Estimated by a model fitted to DFT

1. hexagonal TiB2(10-12) deposited on SiO2(001) [I-42d]: surrogate r2SCAN+rVV10 (remark: this method failed a lab check: work of separation) work of separation 2.52 J/m²
2. rhombohedral perovskite LaCuO3(01-12) deposited on cubic CaO(100): surrogate r2SCAN+rVV10 (remark: this method failed a lab check: work of separation) work of separation 1.15 J/m²